Values estimated by a neural network

Within ML-r2SCAN, SiO2-Al2O3-TiO2-La2O3 glass (molar ratio 76.1:11.4:10.2:2.3) (remark: a learned potential made the glass) is found to have an estimated gap with tail states of 3.29 eV.
Within ML-HSE06, amorphous Si27S58Te15 (remark: a learned potential made the glass) is found to have an estimated gap without tail states of 2.72 eV.
amorphous Ga22Se56Te22 was studied in ML-HSE06 (remark: a learned potential made the glass), where its estimated gap without tail states equals 1.57 eV.
Within ML-r2SCAN, amorphous Al61Y39 oxide (remark: a learned potential made the glass) is found to have an estimated gap with tail states of 4.22 eV.
Te82Ge12Ga6 glass was studied in ML-r2SCAN+D3 (remark: a learned potential made the glass), where its estimated gap without tail states equals 0.91 eV.
Within ML-r2SCAN, amorphous Si86Mg14 oxide (remark: a learned potential made the glass) is found to have an estimated gap with tail states of 4.68 eV.
Within ML-r2SCAN+D3, Se49Ge24Te21Si6 glass (remark: a learned potential made the glass) is found to have an estimated gap without tail states of 1.40 eV.
Within ML-HSE06, Al2O3-La2O3-MgO glass (molar ratio 51:41.3:7.7) (remark: a learned potential made the glass) is found to have an estimated gap with tail states of 5.15 eV.
S52Se26Si22 glass was studied in ML-HSE06 (remark: a learned potential made the glass), where its estimated gap without tail states equals 3.17 eV.
Se50As22Sb14Te14 glass was studied in ML-r2SCAN+D3 (remark: a learned potential made the glass), where its estimated gap without tail states equals 1.37 eV.
Within ML-HSE06, S52Se19Si17Ga12 glass (remark: a learned potential made the glass) is found to have an estimated gap without tail states of 2.73 eV.
Within ML-r2SCAN, SiO2-Y2O3-TiO2 glass (molar ratio 61.2:17.6:21.2) (remark: a learned potential made the glass) is found to have an estimated gap with tail states of 3.37 eV.
SrO-doped SiO2 glass (21 mol% SrO) was studied in ML-r2SCAN (remark: a learned potential made the glass), where its estimated gap with tail states equals 4.34 eV.
Within ML-r2SCAN+D3, S38As21Ga21Ge20 glass (remark: a learned potential made the glass) is found to have an estimated gap without tail states of 1.66 eV.
amorphous Ga47Ge14Se39 was studied in ML-HSE06 (remark: a learned potential made the glass), where its estimated gap without tail states equals 2.10 eV.
Within ML-HSE06, amorphous As42Y13Te26Se19 (remark: a learned potential made the glass) is found to have an estimated gap without tail states of 1.76 eV.
Within ML-r2SCAN, Si0.61Al0.39O1.67N0.09 glass (remark: a learned potential made the glass) is found to have an estimated gap with tail states of 4.15 eV.
SiO2-Sc2O3-Al2O3 glass (molar ratio 72.6:22.3:5.1) was studied in ML-HSE06 (remark: a learned potential made the glass), where its estimated gap with tail states equals 5.60 eV.
amorphous Ge22Si6Se72 was studied in ML-HSE06 (remark: a learned potential made the glass), where its estimated gap without tail states equals 2.43 eV.
SiO2-SrO-Ta2O5-Al2O3 glass (molar ratio 42.8:41.6:9.8:5.8) was studied in ML-HSE06 (remark: a learned potential made the glass), where its estimated gap with tail states equals 5.29 eV.
Ge30Se60Si10 glass was studied in ML-r2SCAN+D3 (remark: a learned potential made the glass), where its estimated gap without tail states equals 1.78 eV.
Si0.66Sr0.34O1.54N0.08 glass was studied in ML-r2SCAN (remark: a learned potential made the glass), where its estimated gap with tail states equals 3.85 eV.
Within ML-HSE06, Si0.84Sc0.16O1.13N0.53 glass (remark: a learned potential made the glass) is found to have an estimated gap with tail states of 4.32 eV.
Within ML-r2SCAN+D3, amorphous Sb12Si5Te83 (remark: a learned potential made the glass) is found to have an estimated gap without tail states of 0.89 eV.